Rough figures, taken from calculations and perturbed at random

SiGe, ordered as zinc blende (the real alloy is random), nearest-neighbour configuration of the V_Ge defect and As occupying one Si site
functional: approximate HSE06
remark: As_Si–v_Ge(0) can rearrange into a lower defect; v_Ge(-1) can rearrange into a lower defect
complex binding energy for total charge 0: 1.5 eV

HfZrO4 [Pc], C_O substitutional defect directly beside the Ti_Hf substitutional defect, an ordered alloy
functional: approximate HSE06
remark: some electrons of C_O–Ti_Hf(-3) may be the host's own
transition level above valence band (-2/-3): 5.24 eV

β-Ga2O3, germanium atom occupying a gallium site beside substitutional carbon on the oxygen sublattice
functional: approximate HSE06
+1/0 thermodynamic level below the CBM: 1.22 eV

HfO2 [Pca21], hydrogen migration by the interstitial mechanism, polar orthorhombic, charge -1
functional: approximate r2SCAN
migration barrier (along [1 0 0]): 0.47 eV

ZrO2 [P42/nmc], F migration by the vacancy mechanism, tetragonal, on O's site, paired with a vacancy of O, charge +1
functional: approximate r2SCAN
remark: At the highest saddle the closed shell isn't the lowest electronic state
migration enthalpy (within the (0 0 1) plane): 1.89 eV

silicon, V_Si-Li_i complex
functional: approximate HSE06
pair binding energy at total charge +1: 1.11 eV

α-GaN, As_N substitutional defect immediately neighbouring a single F interstitial
functional: approximate HSE06
remark: the host may rearrange around As_N–F_i(+1); As_N–F_i can rearrange into a lower defect
thermodynamic +1/-1 level above the valence band: 1.59 eV

α-Al2O3, F on O's site next to Y on Al's site
functional: approximate HSE06
remark: some electrons of F_O–Y_Al(-2) may be the host's own
energy of the -1/-2 transition above the valence band top: 7.26 eV

rutile SnO2, substitutional F on the O sublattice next to N on the O site
functional: approximate HSE06
remark: F_O–N_O(+6) can rearrange into a lower defect; F_O–N_O(+6) may not be converged; F_O–N_O(+5) may not be converged; the host may rearrange around F_O–N_O(+5); the host may rearrange around F_O–N_O(+6)
ε(+6/+5) above the valence band maximum: -0.09 eV

TiO2 [P42/mnm], interstitial Hf [+4], rutile
functional: approximate r2SCAN
remark: In r2SCAN a form with the displaced host atom further from the guest, or the host further rearranged, lies up to 0.6 eV below the lowest compact form
rate-limiting migration barrier (along [0 0 1]): 1.8 eV

diamond, interstitial Ag atoms [0], unpaired electrons: 3
functional: approximate r2SCAN
remark: If the spin changes on the way, to 1 unpaired electrons, the barrier in r2SCAN could be as low as 4.51 eV; If the spin changes on the way, to 1 unpaired electrons, the barrier in HSE06 could be as low as 4.36 eV
hopping barrier for long-range diffusion (in all three dimensions): 6.26 eV

wurtzite AlN, single Ti atom replacing Al as a nearest neighbour of the Ge-on-Al substitution
functional: approximate HSE06
ε(-1/-2) measured down from the conduction band edge: 0.59 eV